According to ML-r2SCAN+U, ZnNiGa4O8 in R3m has an average electron effective mass of 0.267 m_0.

According to ML-r2SCAN+rVV10, the zinc vanadium oxide ZnV6O14 in Fdd2 has an average electron effective mass of 7.7 m_0.

At the ML-r2SCAN+rVV10 level, SnBrCl in Pnma shows an average electron effective mass of 0.60 m_0.

According to ML-r2SCAN+rVV10, Rb2Pt3I10Br4 in Pnnm has an average electron effective mass of 0.72 m_0.

According to ML-r2SCAN+U, the manganese zirconium oxide MnZrO3 in R3c has an average electron effective mass of 3.4 m_0.

At the ML-r2SCAN level, the mercury aluminum telluride Hg5Al2Te8 in I-4m2 shows an average electron effective mass of 0.075 m_0.

At the ML-r2SCAN+rVV10 level, B15H16AsNO3 in P21 shows an average electron effective mass of 8.1 m_0.

According to ML-r2SCAN, the cesium protactinium fluoride Cs3PaF8 in Pm-3m has an average electron effective mass of 48 m_0.